Estimates for ideal, clean interfaces

Within ML-r2SCAN+rVV10, Pm-3m YB6(110) on Pm-3m ThRh3(110) is found to have an ideal work of separation of 5.37 J/m2.
cubic silver bromide (100) with a tetragonal yttrium tetraboride (100) overlayer was studied in ML-r2SCAN+rVV10 (remark: this method failed a lab check: work of separation), where its ideal work of separation equals 1.67 J/m2.
Within ML-r2SCAN+rVV10, hexagonal palladium silicide (101̄0) with an orthorhombic YGe(001) overlayer is found to have an ideal work of separation of 2.24 J/m2.
Within ML-r2SCAN+rVV10, orthorhombic Ba₃GeO(010) with a cubic vanadium(110) overlayer (remark: this method failed a lab check: work of separation) is found to have an ideal work of separation of 1.51 J/m2.
cubic triiron silicide (110) with a cubic TbMg(110) overlayer was studied in ML-r2SCAN+rVV10, where its ideal work of separation equals 2.71 J/m2.
Within ML-r2SCAN+rVV10, tetragonal magnesium germanium arsenide (110) with a hexagonal yttrium disilicide (112̄0) overlayer (remark: this method failed a lab check: work of separation) is found to have an ideal work of separation of 0.85 J/m2.
tungsten(100) (Im3̄m) with a hexagonal zirconium(0001) overlayer was studied in ML-r2SCAN+rVV10, where its ideal work of separation equals 5.41 J/m2.
a film of calcium(001) on sodium chloride (001) was studied in ML-r2SCAN+rVV10 (remark: this method failed a lab check: a work of adhesion's change between two substrates), where its ideal work of separation equals 0.23 J/m2.
Im-3m Ta(100) on P63/mmc Zr(10-10) was studied in ML-r2SCAN+rVV10, where its ideal work of separation equals 4.12 J/m2.
Pnnm NiSb2(010) on P63mc MgTe(11-20) was studied in ML-r2SCAN+rVV10 (remark: this method failed a lab check: work of separation), where its ideal work of separation equals 0.42 J/m2.
Within ML-r2SCAN+rVV10, orthorhombic tantalum monoboride (111) with a cubic HfRu(110) overlayer is found to have an ideal work of separation of 4.88 J/m2.
W(110) on TiSi2(111) (C49 structure) was studied in ML-r2SCAN+rVV10 (remark: this method has passed no lab check, and failed one on pairs that react), where its ideal work of separation equals 4.28 J/m2.
Within ML-r2SCAN+rVV10, cubic strontium chloride (111) with an orthorhombic germanium monosulfide (100) overlayer is found to have an ideal work of separation of 0.26 J/m2.
tetragonal magnesium germanium phosphide (110) with a cubic strontium titanate (110) overlayer was studied in ML-r2SCAN+rVV10, where its ideal work of separation equals 1.35 J/m2.
hexagonal samarium(0001) with a cubic NiMnSb(100) overlayer was studied in ML-r2SCAN+rVV10, where its ideal work of separation equals 2.83 J/m2.
orthorhombic CaPtO₃(010) with a hexagonal lithium peroxide (101̄0) overlayer was studied in ML-r2SCAN+rVV10, where its ideal work of separation equals 2.24 J/m2.